Estimates for ideal, clean interfaces

## hexagonal Mg(0001)/hexagonal HfB2(0001) interface
surrogate r2SCAN+rVV10 results
work of separation per unit area: 4.03 J m⁻²